amorphous Ta40La33Ti27 oxide
functional: ML-r2SCAN with HSE06's shift
remark: a learned potential made the glass; this method failed a lab check
predicted E_g (Tauc): 4.53 eV

a-TeS₄
functional: ML-r2SCAN with HSE06's shift
remark: a learned potential made the glass; this method failed a lab check
predicted E_g (Tauc): 1.46 eV

amorphous Al oxynitride with 71% N
functional: ML-r2SCAN with HSE06's shift
remark: a learned potential made the glass; this method failed a lab check
predicted E_g (Tauc): 3.93 eV

amorphous lanthanum tantalum oxide (Ta/(La+Ta) = 0.45)
functional: ML-r2SCAN with HSE06's shift
remark: a learned potential made the glass; this method failed a lab check
predicted E_g (Tauc): 5.12 eV